orthorhombic Y2Pd4In3 (#64) by ML-r2SCAN meta-GGA -> resistivity times mean free path 19 ×10⁻¹⁶ Ω m²
tetragonal Hf2MnPd9 (#123) by ML-r2SCAN meta-GGA -> resistivity times mean free path 20 ×10⁻¹⁶ Ω m²